Estimates from a network trained on simulations (not calculations)

Q: What does ML-HSE06+SOC give for the Ga0.3125In0.6875P/Al0.5625In0.4375As heterojunction on a (001) InAs0.125P0.875 substrate (remark: this method failed a lab check)?
A: The hole barrier from the first layer into the second is -0.03 eV.

Q: What does ML-HSE06+SOC give for the AlAs/AlP0.25As0.75 heterojunction on a (001) Si0.625Ge0.375 substrate (remark: this method failed a lab check)?
A: The hole barrier from the first layer into the second is 0.15 eV.

Task: estimate the ML-HSE06+SOC result for the CdTe0.0625Se0.9375/CdSe0.75S0.25 heterojunction on a (001) GaSb substrate (remark: this method failed a lab check).
Answer: hole barrier from the first layer into the second 0.18 eV

Q: What does ML-HSE06+SOC give for the In0.375Ga0.625As0.0625Sb0.9375/AlSb heterojunction on a (001) In0.25Ga0.75Sb substrate (remark: this method failed a lab check)?
A: The hole barrier from the first layer into the second is 0.45 eV.

Q: What does ML-HSE06+SOC give for In0.125Ga0.875N/In0.25Al0.75N on AlN(0001) (remark: this method failed a lab check)?
A: The hole barrier from the first layer into the second is 0.35 eV.

Task: estimate the ML-HSE06+SOC result for the In0.4375Al0.3125Ga0.25Sb/In0.6875Al0.3125As0.75Sb0.25 heterojunction on a (001) GaSb substrate (remark: this method failed a lab check).
Answer: hole barrier from the first layer into the second 0.52 eV

Q: What does ML-HSE06+SOC give for Al0.1875Ga0.8125N/In0.125Al0.625Ga0.25N on ZnO(0001) (remark: this method failed a lab check)?
A: The hole barrier from the first layer into the second is 0.17 eV.

Q: What does ML-HSE06+SOC give for the In0.4375Ga0.5625As0.1875P0.8125/Al0.625Ga0.375As0.125Sb0.875 heterojunction on a (110) GaAs substrate (remark: this method failed a lab check)?
A: The hole barrier from the first layer into the second is -1.13 eV.